Surrogate-model predictions

formula  method  remark  work of separation [J m-2]
Pm-3m SmRh(100) on P3121 AlAsO4(01-12)  ML-r2SCAN+rVV10  this method failed a lab check: work of separation  2.94
cubic PbTiO3(110) with a rock-salt NaH(100) overlayer  ML-r2SCAN+rVV10  -  0.8
P-31m Ta2N(0001) on P-3m1 CaMg2Bi2(0001)  ML-r2SCAN+rVV10  this method failed a lab check: work of separation  2
hexagonal Ti(10-11) with a hexagonal ZrNi3(10-10) overlayer  ML-r2SCAN+rVV10  -  4.86
Mo(110) on NbSi2(11−21) (C40 structure)  ML-r2SCAN+rVV10  this method has passed no lab check, and failed one on pairs that react  4.44
wurtz-stannite Cu2HgSiSe4(010) with a monoclinic YTaO4(010) overlayer  ML-r2SCAN+rVV10  -  0.27
tetragonal Ca4Sb2O(001) with a monoclinic TaSb2(10-1) overlayer  ML-r2SCAN+rVV10  this method failed a lab check: work of separation  0.57
Ni(001) on a Mo2N(101) (anti-anatase type) substrate  ML-r2SCAN+rVV10  this method has passed no lab check, and failed one on pairs that react  4.05
α-Pa(110) with an orthorhombic PdGe(011) overlayer  ML-r2SCAN+rVV10  -  3.06
Pnma LaGaO3(100) on Pnma GeSe(001)  ML-r2SCAN+rVV10  -  0.41
orthorhombic Sb2Se3(101) with a tetragonal Mo2B(211) overlayer  ML-r2SCAN+rVV10  this method failed a lab check: work of separation  2.44
P6/mmm LaZn5(10-10) on F-43m GaAs(110)  ML-r2SCAN+rVV10  this method failed a lab check: work of separation  1.96
Pm-3m TmIn3(111) on Imm2 Cu2SnTe3(101)  ML-r2SCAN+rVV10  -  1.04
Pmmn Cu3Al(100) on F-43m GaN(110)  ML-r2SCAN+rVV10  this method failed a lab check: work of separation  2.15
tetragonal Cu2ZnGeSe4(001) with a rock-salt PaAs(100) overlayer  ML-r2SCAN+rVV10  this method failed a lab check: work of separation  1.38
tetragonal AgGaS2(110) with a tetragonal Ta3B2(100) overlayer  ML-r2SCAN+rVV10  this method failed a lab check: work of separation  2.73